Machine-learning estimates, not calculations

crystal & symmetry & system & theory & result \\
\hline
HfO$_2$ (hafnium(IV) oxide) & Pca2$_1$, #29 & defect pair of an iron-for-hafnium substitution and a scandium-for-hafnium substitution & estimated HSE06 & pairing energy for E$_F$ at midgap (positive means attraction) -0.12 eV \\
InGaZnO$_4$ (indium gallium zinc oxide) & P2/m, #10 & defect pair of a titanium-for-indium substitution and an interstitial nitrogen atom, atomically ordered alloy & ML-HSE06 & pairing energy for Ti$_{In}^{•}$ + N$_{i}^{••}$ ⇌ (Ti$_{In}$-N$_{i}$)$^{•••}$ (positive means attraction) -0.67 eV \\
rutile germanium(IV) oxide & - & defect pair of an interstitial chlorine atom and an interstitial lithium atom & ML-estimated HSE06 & pairing energy for Cl$_{i}$′ + Li$_{i}^{•}$ ⇌ (Cl$_{i}$-Li$_{i}$)$^{×}$ (positive means attraction) 0.99 eV \\
theta-aluminum(III) oxide & - & defect pair of a calcium-for-aluminum substitution and an iodine-for-oxygen substitution & surrogate HSE06 & pairing energy for Ca$_{Al}^{×}$ + I$_{O}^{••}$ ⇌ (Ca$_{Al}$-I$_{O}$)$^{••}$ (positive means attraction) 1.64 eV \\
alpha-quartz silicon(IV) oxide & - & defect pair of an oxygen vacancy and an interstitial chromium atom & surrogate HSE06 & pairing energy for V$_{O}^{×}$ + Cr$_{i}$′ ⇌ (V$_{O}$-Cr$_{i}$)′ (positive means attraction) 1.37 eV \\
4H-carborundum & - & defect pair of an aluminum-for-carbon substitution and a phosphorus-for-carbon substitution & ML-HSE06 & pairing energy for Al$_{C}^{×}$ + P$_{C}^{•}$ ⇌ (Al$_{C}$-P$_{C}$)$^{•}$ (positive means attraction) 0.14 eV \\
GaN (gallium mononitride) & - & defect pair of an interstitial hydrogen atom and an interstitial vanadium atom & estimated HSE06 & pairing energy for H$_{i}^{•}$ + vanadium$_{i}^{×}$ ⇌ (H$_{i}$-vanadium$_{i}$)$^{•}$ (positive means attraction) 1.55 eV \\
Si (elemental silicon) & - & defect pair of substitutional tellurium and an interstitial chromium atom & ML-estimated HSE06 & pairing energy for neutral defects (positive means attraction) 0.75 eV \\
h-boron nitride & - & defect pair of a barium-for-boron substitution and a carbon-for-boron substitution & surrogate HSE06 & pairing energy for Ba$_{B}$′ + C$_{B}$′ ⇌ (Ba$_{B}$-C$_{B}$)′′ (positive means attraction) 0.8 eV \\
beta-gallium sesquioxide & - & defect pair of a silver-for-gallium substitution and a silicon-for-gallium substitution & ML-HSE06 & pairing energy for Ag$_{Ga}$′′ + Si$_{Ga}^{•}$ ⇌ (Ag$_{Ga}$-Si$_{Ga}$)′ (positive means attraction) 0.98 eV \\
2H-moly disulfide & P6$_3$/mmc, #194 & defect pair of an aluminum-for-molybdenum substitution and a tantalum-for-molybdenum substitution & estimated HSE06 & pairing energy for Al$_{Mo}$′′ + Ta$_{Mo}$′ ⇌ (Al$_{Mo}$-Ta$_{Mo}$)′′′ (positive means attraction) -0.86 eV \\
diamond-cubic Ge & Fd-3m & Ta on Ge's site next to interstitial Cr & estimated HSE06 & pairing energy for E$_F$ at the VBM (positive means attraction) -0.01 eV \\
C (carbon) & Fd-3m, #227 & defect pair of substitutional magnesium and substitutional rhenium & surrogate HSE06 & pairing energy for Mg$_{C}$′ + Re$_{C}^{•}$ ⇌ (Mg$_{C}$-Re$_{C}$)$^{×}$ (positive means attraction) 4.96 eV \\
zinc-blende Si$_{0.5}$Ge$_{0.5}$ & F-43m, #216 & defect pair of a palladium-for-germanium substitution and a tin-for-germanium substitution, atomically ordered alloy & ML-estimated HSE06 & pairing energy for Pd$_{Ge}^{•}$ + Sn$_{Ge}^{×}$ ⇌ (Pd$_{Ge}$-Sn$_{Ge}$)$^{•}$ (positive means attraction) 0.1 eV \\
HfZrO4 & Pc & Zn on Zr's site next to interstitial Hf, an ordered alloy & ML-HSE06 & pairing energy for neutral defects (positive means attraction) 8.74 eV \\
AlN (aluminium nitride) & - & defect pair of an oxygen-for-nitrogen substitution and an interstitial sodium atom & surrogate HSE06 & pairing energy for neutral defects (positive means attraction) 2.01 eV \\
GaAs (gallium monoarsenide) & - & defect pair of a carbon-for-arsenic substitution and a germanium-for-gallium substitution & ML-predicted HSE06 & pairing energy for C$_{As}$′ + Ge$_{Ga}^{•}$ ⇌ (C$_{As}$-Ge$_{Ga}$)$^{×}$ (positive means attraction) 0.34 eV \\
rhombohedral LaAlO3 & R-3c & P on Al's site next to interstitial Fe & surrogate HSE06 & pairing energy for P$_{Al}^{••}$ + Fe$_{i}^{••••}$ ⇌ (P$_{Al}$-Fe$_{i}$)$^{••••••}$ (positive means attraction) -0.98 eV \\
cubic diindium trioxide & - & defect pair of a boron-for-indium substitution and a cadmium-for-indium substitution & ML-predicted HSE06 & pairing energy for B$_{In}^{•}$ + Cd$_{In}^{×}$ ⇌ (B$_{In}$-Cd$_{In}$)$^{•}$ (positive means attraction) 0.61 eV \\
rutile SnO2 & P42/mnm & In on Sn's site next to Si on Sn's site & ML-HSE06 & pairing energy for neutral defects (positive means attraction) 0.72 eV \\